Surrogate-model predictions

Crystal; Space group; System; Theory; Result
rutile GeO2; -; Fe atom at an interstitial site beside substitutional Si on the Ge sublattice; ML-estimated HSE06; binding energy when E_F lies at the conduction band's bottom 0.14 eV
α-quartz SiO2; -; C on O's site next to Ca on Si's site; surrogate HSE06; binding energy associated with C_O(0) + Ca_Si(-1) → C_O–Ca_Si(-1) 2.65 eV
β-Ga2O3; -; Fe at an interstitial site as a nearest neighbour of a single Si atom replacing O; ML-estimated HSE06; binding energy of the complex formed via Si_O(0) + Fe_i(+1) → Si_O–Fe_i(+1) 0.63 eV
3C-SiC; -; B at a site normally held by Si and the Ge-on-Si substitution side by side; ML-estimated HSE06; complex binding energy, B_Si(0) + Ge_Si(0) → B_Si–Ge_Si(0) 0 eV
β-Si3N4; -; Re_Si-O_i complex; ML-predicted HSE06; binding energy of the -1 complex 2.35 eV
silicon; -; complex of B at a Si site and a S_Si substitution; estimated HSE06; pair binding energy for a Fermi level at mid-gap 0.77 eV
MgO; Fm-3m; complex of sodium on the magnesium site and substitutional strontium on the magnesium sublattice; ML-predicted HSE06; energy lowering upon pairing, Na_Mg(-1) + Sr_Mg(0) → Na_Mg–Sr_Mg(-1) 0.02 eV
zinc-blende GaAs; -; Te-on-As substitution with Si on the As sublattice as its nearest neighbour; surrogate HSE06; binding energy of the neutral pair 1.63 eV
HfSiO4; I41/amd; B on Si's site next to Zn on Hf's site; surrogate HSE06; fixed-charge binding energy for B_Si(-1) + Zn_Hf(-2) → B_Si–Zn_Hf(-3) -0.65 eV
2H-AlN; -; Sn_Al substitutional defect in the first coordination shell of a vacancy left by a missing N atom; ML-HSE06; charge-conserving binding energy for Sn_Al(0) + v_N(0) → Sn_Al–v_N(0) 3.15 eV
bixbyite In2O3; -; nearest-neighbor pair of Lu on the In site and I at an O site; ML-estimated HSE06; binding energy (positive if they attract) (Fermi level at the host's own trapped hole's level) 0.24 eV
ZB InP; -; As on In's site next to Ti on In's site; estimated HSE06; reaction energy gain for As_In(0) + Ti_In(+1) → As_In–Ti_In(+1) 0.22 eV
HfO2; Pca21; complex of Al in place of one Hf atom and B substituting for Hf; estimated HSE06; binding energy (positive if they attract) (Fermi level at mid-gap) 0.37 eV
CuAu-I ordered InGaAs2; -; Ca on In's site next to Na on Ga's site, an ordered alloy; surrogate HSE06; fixed-charge binding energy for Ca_In(-1) + Na_Ga(0) + h⁺ → Ca_In–Na_Ga(0) 0.29 eV
zinc-blende AlAs; -; first-neighbour pair formed by one Cl atom in place of a host As atom and a single Li atom replacing Al; ML-estimated HSE06; binding energy (Fermi level at the conduction band's bottom) 1.06 eV
zircon (ZrSiO4); -; 1NN complex of a single Mn atom replacing Si with Sb substituting for Zr; ML-HSE06; binding energy for E_F pinned at mid-gap 0.76 eV